Please note that all values here are machine-learned estimates of the indicated method's results, not actual calculations or measurements. Some random noise has been added.

For a complex of vanadium at the germanium position and lithium at the silicon position in zinc-blende Si$_{0.5}$Ge$_{0.5}$ (F$\bar{4}$3m, No. 216, ordered mixed crystal), we find the surrogate HSE binding energy (positive if they attract) (between neutral defects) to be about 2.7 eV.
The surrogate r²SCAN prediction for the interfacial segregation energy of the Zn interstitial sitting between the RhSi (FeSi type) film and the Si(001) surface (remark: an idealized interface) is -2.1 eV.
Method: surrogate HSE; property: E$_{bind}$ (energy released on pairing) for neutral pair from neutral constituents; structure: the La$_\text{Sc}$-v$_\text{O}$ associate in cubic Sc$_{2}$O$_{3}$ (Ia-3); value: 0.3 eV.
With exchange and correlation described by surrogate HSE, the E$_{bind}$ (neutral defects, positive means attraction) for the (P$_{\mathrm{Zn}}$ + S$_{\mathrm{i}}$) complex in wurtzite ZnO (No. 186) is 3.4 eV.
Using surrogate r2SCAN+rVV10, we find that the interfacial work of separation (both surfaces relaxed, impurity retained by the one that binds it more strongly) for Na(110) deposited over 9.8e14 C atoms per square centimetre on Ti-terminated Ti5Si3(10-11) (remark: this method has passed no lab check, and failed one on pairs that react) is 1.5 J m-2.
We consider the Au_{Ge}-B_{Ge} complex in zinc-blende SiGe (F-43m, No. 216, ordered alloy), for which the surrogate HSE complex binding energy (energy released on pairing) for neutral defects is about 0.4 eV.
For the binding energy (> 0 is attractive) for neutral pair from neutral constituents of the Mg–S complex (Mg$_{Ge}$–S$_{i}$) in zinc-blende SiGe (an ordered alloy), surrogate HSE yields 1.7 eV.
When Mo(110) on LaAlO3(10-14) with a sheet density of 1.1e15 N atoms per cm² trapped beneath the film (remark: not checked against measurements) is treated with surrogate r²SCAN, the relaxed adhesion energy (work per area to split the interface, minimized over which surface keeps the impurity) is 1.2 J m-2.
Going by surrogate HSE, the Eb for neutral defects (isolated defects minus complex) for the Na–S complex (Na_i–S_Ge) in zinc blende GeSi (an ordered alloy) should be 1.0 eV.
The surrogate HSE value of the Eb (neutral defects, energy released on pairing) for the B(i)–F(i) pair in zinc-blende SiGe (compositionally ordered alloy) is 1.47 eV.
